ML-r2SCAN predicts that Zr2GaAl3 (R-3m) has an unscreened plasma frequency of 2.3 eV.
ML-r2SCAN predicts that Nd15Al2Bi3B4 (I4/mcm, No. 140) has an unscreened plasma frequency of 1.6 eV.
ML-r2SCAN predicts that MgGaGe3 (C2/m, No. 12) has an unscreened plasma frequency of 3.2 eV.
ML-r2SCAN gives Mn3Cu2Hg2Pd (P4mm, No. 99) an unscreened plasma frequency of 4.7 eV.
ML-r2SCAN+rVV10 gives Bi3Te (Pmm2, No. 25) an unscreened plasma frequency of 7.4 eV.
ML-r2SCAN+rVV10 gives CuSe (C2/c, No. 15) an unscreened plasma frequency of 3.4 eV.
ML-r2SCAN gives Ba3Cu2Sn4 (C2/m, No. 12) an unscreened plasma frequency of 2.6 eV.
ML-r2SCAN predicts that La2RhAu2 (C2/m) has an unscreened plasma frequency of 2.8 eV.
ML-r2SCAN predicts that Ti2SbC (P6_3/mmc, No. 194) has an unscreened plasma frequency of 5.0 eV.
ML-r2SCAN gives HfMg19InCu3Ir7 (P4mm, No. 99) an unscreened plasma frequency of 3.6 eV.
ML-r2SCAN predicts that YAg2Zn5 (Immm) has an unscreened plasma frequency of 6.0 eV.
ML-r2SCAN gives ScCu6As4 (C2/m, No. 12) an unscreened plasma frequency of 3.5 eV.
ML-r2SCAN predicts that Nd3Sc2In3CoIr4 (Immm) has an unscreened plasma frequency of 2.5 eV.
ML-r2SCAN gives Ba2Ga4SnSi3 (P-4m2, No. 115) an unscreened plasma frequency of 5.0 eV.
ML-r2SCAN gives LaHf2PN (I4_1/amd, No. 141) an unscreened plasma frequency of 3.5 eV.
ML-r2SCAN predicts that Ba4Zn6In7 (P2/m, No. 10) has an unscreened plasma frequency of 3.3 eV.
ML-r2SCAN gives Zr4GaMoIr9Pt9 (P4/mmm, No. 123) an unscreened plasma frequency of 3.7 eV.
ML-r2SCAN predicts that CaScIn (Pnma, No. 62) has an unscreened plasma frequency of 0.7 eV.
ML-r2SCAN gives HfTiTa3 (Cmcm, No. 63) an unscreened plasma frequency of 4.3 eV.
ML-r2SCAN gives CuSr4Ga (Fmmm, No. 69) an unscreened plasma frequency of 2.8 eV.
ML-r2SCAN predicts that BaPdZn6 (P4/mmm) has an unscreened plasma frequency of 5.2 eV.
ML-r2SCAN+U predicts that Ni2CoFe3(VO4)6 (R3) has an unscreened plasma frequency of 0.5 eV.
ML-r2SCAN predicts that Fe3Ni15Ir2W4 (I4/mmm, No. 139) has an unscreened plasma frequency of 2.8 eV.
ML-r2SCAN gives YMgPd6 (P4/mmm, No. 123) an unscreened plasma frequency of 4.4 eV.
ML-r2SCAN predicts that Cr2TaSi (Cmcm) has an unscreened plasma frequency of 2.7 eV.
ML-r2SCAN+U gives Ba2FeReO6 (I4/mmm, No. 139) an unscreened plasma frequency of 1.6 eV.
ML-r2SCAN gives W2Ru3Os3 (P-3m1, No. 164) an unscreened plasma frequency of 6.0 eV.
ML-r2SCAN predicts that Ca5AgIr4 (P4/mmm, No. 123) has an unscreened plasma frequency of 5.4 eV.
ML-r2SCAN predicts that Na10Zn3Cu2Ge5 (Cmcm) has an unscreened plasma frequency of 2.0 eV.
ML-r2SCAN gives V2Rh5 (C2/m) an unscreened plasma frequency of 3.8 eV.
ML-r2SCAN predicts that Er5Ir4O10 (P4/mbm) has an unscreened plasma frequency of 2.4 eV.
ML-r2SCAN gives ZnAl7 (Fm-3m, No. 225) an unscreened plasma frequency of 9.9 eV.